Predictions of a model fitted to DFT for known or invented materials (not calculations).

Compound, Symmetry, Case, Theory, Formation enthalpy [eV]
Cu1 In1 O8 W2, "C2/c, monoclinic", "neutral vacancy on the O sublattice, O-rich", ML-r2SCAN, 4.44
Co5Cu3Te7Si, R3m, "neutral Co vacancy, Co-rich", ML-r2SCAN, 0.02
calcium chromate, "Cmcm, orthorhombic", "neutral vacancy on the O sublattice, O-rich", ML-r2SCAN, 3.59
Bi1 Ru1 Ti1, "F-43m, cubic", "neutral vacancy on the Ru sublattice, Ru-rich", ML-r2SCAN, 0.37
Ca2 Ga2 O5, "Ima2, orthorhombic", "neutral vacancy on the O sublattice, O-rich", ML-r2SCAN, 4.58
Cl1 Ho1 Mo1 O4, "C2/m, monoclinic", "neutral vacancy on the Mo sublattice, Mo-rich", ML-r2SCAN, 11.83
Co1 Cu3 Y4, "Pmm2, orthorhombic", "neutral vacancy on the Y sublattice, Y-rich", ML-r2SCAN, 2.50
Cu1 Mg1 O7 P2, "P21/c, monoclinic", "neutral vacancy on the Cu sublattice, Cu-rich", ML-r2SCAN, 4.23
La1 Sr5 Zn6, "Cmmm, orthorhombic", "neutral vacancy on the Zn sublattice, Zn-rich", ML-r2SCAN, 0.47
Ge1 O9 P2 Si1, "P4/ncc, tetragonal", "neutral vacancy on the O sublattice, O-rich", ML-r2SCAN+U, 3.85
Ba3Pd2S, Pmmn, "neutral Ba vacancy, Ba-rich", ML-r2SCAN, 2.56
RbMnOsO6, P312, "neutral O vacancy, O-rich", ML-r2SCAN, 2.04